# Properties predicted by machine learning for known or invented materials (not simulated directly)

ML-r²SCAN run on Na6MgAl4SnO12 [P1] finished: shear modulus G = 42.3 GPa
ML-r²SCAN run on BaAu₃In₄ [P-31m, no. 162] finished: shear modulus G = 19.8 GPa
ML-r2SCAN+U run on Bi2NiO6 [P212121] finished: shear modulus G = 57 GPa
ML-r2SCAN+U run on Co₂Mo₂Te₂O₁₃ [P1, no. 1] finished: shear modulus G = 31.2 GPa
ML-r²SCAN run on LuB₃S₆ [F-43m, no. 216] finished: shear modulus G = 33.4 GPa
ML-r²SCAN run on Ca3NiSi3 [C2/m] finished: shear modulus G = 41.7 GPa
ML-r²SCAN run on Y₂MgSn [P4/mmm, no. 123] finished: shear modulus G = 32.8 GPa
ML-r²SCAN run on NaCu2HgF8 [I422] finished: shear modulus G = 21.1 GPa
ML-r²SCAN run on Zr₅Cu₄ [P4/mmm, no. 123] finished: shear modulus G = 41.1 GPa
ML-r²SCAN run on Ti4CrSi3 [I4/mcm] finished: shear modulus G = 98 GPa
ML-r²SCAN run on Be₈Mn₈Cr₁₄UO₄₀ [P2/m, no. 10] finished: shear modulus G = 90 GPa
ML-r2SCAN+rVV10 run on Cs3CrCd4Cu2S10 [P4mm] finished: shear modulus G = 12.1 GPa
ML-r²SCAN run on Sc₄SnN₃ [P6₃/mmc, no. 194] finished: shear modulus G = 115 GPa
ML-r²SCAN run on HfCuSn [Pnma, no. 62] finished: shear modulus G = 54 GPa
ML-r2SCAN+rVV10 run on GaZr2Te4 [C2/m] finished: shear modulus G = 20.5 GPa
ML-r²SCAN run on GeSi₉C₁₀ [Pmm2, no. 25] finished: shear modulus G = 204 GPa